Values estimated by a neural network for known or invented materials (not calculations)

Crystal  Symmetry  System  Method  Phonon thermal conductivity of the isotopically pure crystal [W/m-K]
orthorhombic Fr2AgVSe4  Fddd  at T = 300 K  ML-r2SCAN+rVV10  0.38